Estimated by a model fitted to DFT

| formula | functional | remark | result |
|---|---|---|---|
| InSb(110) on AlInP2(112) [zincblende (110)] | estimated r2SCAN+rVV10 | - | work of interfacial separation 0.72 J/m^2 |
| ThRh3(100) on LuPd(110) | estimated r2SCAN+rVV10 | - | work of interfacial separation 4.28 J/m^2 |
| Os(0001)/Mo2N(100) (anti-anatase type) stack | estimated r2SCAN+rVV10 | this method has passed no lab check, and failed one on pairs that react | work of separation (WoS) 4.39 J/m^2 |
| YbIn(100) on SrHg(100) | estimated r2SCAN+rVV10 | - | work of interfacial separation 1.73 J/m^2 |
| Pt5Se4(001) on RuO2(110) | estimated r2SCAN+rVV10 | - | work of interfacial separation 0.96 J/m^2 |
| Ni3Sn4(100) on AgAuF4(110) | estimated r2SCAN+rVV10 | this method failed a lab check: work of separation | work of interfacial separation 1.65 J/m^2 |
| Ce(001)/Hf-ended HfB2(0001) (aluminium diboride type) stack | estimated r2SCAN+rVV10 | this method has passed no lab check, and failed one on pairs that react | work of separation (WoS) 2.95 J/m^2 |
| YMg(110) on SrAg5(11-21) | estimated r2SCAN+rVV10 | - | work of interfacial separation 1.9 J/m^2 |
| PtAl(110) on Ge(110) | estimated r2SCAN+rVV10 | this method failed a lab check: work of separation | work of interfacial separation 2.51 J/m^2 |
| Pd7Se2(001) on InN(10-10) | estimated r2SCAN+rVV10 | this method failed a lab check: work of separation | work of interfacial separation 1.98 J/m^2 |
| Pnma Ir2Si(001) on Pnma MoGe2(100) | estimated r2SCAN+rVV10 | - | work of interfacial separation 3.03 J/m^2 |
| NdMg2(111) on VB2(10-11) | estimated r2SCAN+rVV10 | - | work of interfacial separation 2.79 J/m^2 |